Calculated results with some random noise added

[approximate DFT-HSE06] baddeleyite-type hafnium oxide, substitutional lanthanum impurity at the hafnium site neighboring a substitutional strontium impurity at the hafnium site: binding energy (positive if they attract) (La_Hf(-1) + Sr_Hf(-2) → La_Hf–Sr_Hf(-3)) = -0.29 eV
[approximate DFT-HSE06] 3C-SiC (space group F-43m), C on Si's site next to C on Si's site: binding energy (positive if they attract) (between neutral defects) = 0.07 eV
[approximate DFT-HSE06] monoclinic zirconia (space group P21/c), substitutional silicon impurity at the zirconium site neighboring a substitutional yttrium impurity at the zirconium site (remark: the host may rearrange around Si_Zr–Y_Zr(+1)): binding energy (positive if they attract) (Si_Zr(+1) + Y_Zr(0) → Si_Zr–Y_Zr(+1)) = -0.09 eV
[approximate DFT-HSE06] wurtzite GaN (space group P63mc), As on N's site next to P on N's site: binding energy (positive if they attract) (between neutral defects) = -0.48 eV